# Values estimated by a neural network for known or invented materials

Within ML-r²SCAN with HSE06 band edges, a Cl dopant on an O site (ClO) in monoclinic Cs3Y(PO4)2 in #4 (growth conditions most conducive to defect formation) (remark: further charges may be stable) is found to have a formation energy with Fermi level at valence band top (charge -1) of 6.2 eV.
Within ML-r²SCAN with HSE06 band edges, a Zn dopant on a Mg site (Zn_Mg) in monoclinic Mg6Ti2VO5N4 in #13 (growth conditions most conducive to defect formation) (remark: further charges may be stable) is found to have a formation energy with Fermi level at valence band top (charge -1) of 2.9 eV.
The H vacancy (VH) in rhombohedral GaAlH6 in #148 (growth conditions most conducive to defect formation) was studied in ML-r²SCAN with HSE06 band edges (remark: further charges may be stable), where its formation energy with Fermi level at valence band top (charge -1) equals 5.4 eV.
Within ML-r²SCAN+rVV10 with HSE06 band edges, an I dopant on a Se site (ISe) in rhombohedral Mg2P2Se6 in #148 (growth conditions most conducive to defect formation) (remark: further charges may be stable) is found to have a formation energy with Fermi level at valence band top (charge -1) of 3.9 eV.
A Zn-on-Na antisite (ZnNa) in tetragonal Na3Zn2F7 in #139 (growth conditions most conducive to defect formation) was studied in ML-r²SCAN with HSE06 band edges (remark: further charges may be stable), where its formation energy with Fermi level at valence band top (charge -1) equals 7.0 eV.
Ag vacancy in AgGaSe2 in I-42d (in the growth that favours it most) was studied in ML-r²SCAN+rVV10 with HSE06 band edges (remark: further charges may be stable), where its formation energy with Fermi level at valence band top (charge -1) equals 0.7 eV.
A Li dopant on a Zn site (LiZn) in rhombohedral ZnS (zinc sulfide) in #160 (growth conditions most conducive to defect formation) was studied in ML-r²SCAN with HSE06 band edges (remark: further charges may be stable), where its formation energy with Fermi level at valence band top (charge -1) equals 1.5 eV.
Within ML-r²SCAN+rVV10 with HSE06 band edges, a S-on-Se antisite (SSe) in orthorhombic Ag2GeSe2S in #36 (growth conditions most conducive to defect formation) (remark: further charges may be stable) is found to have a formation energy with Fermi level at valence band top (charge -1) of 1.6 eV.